{"formula": "tetragonal Li₃S₄Sb", "sg": "I4̄2m, tetragonal", "xc": "ML-GW (G0W0 from r2SCAN)", "estimated band gap [eV]": 4.25}